These calculated values have been blurred a little, so none is exact

Ar migration by the interstitial mechanism in GaP (F-43m) (zinc-blende, charge 0) was studied in approximate r²SCAN, where its three-dimensional migration energy equals 0.58 eV.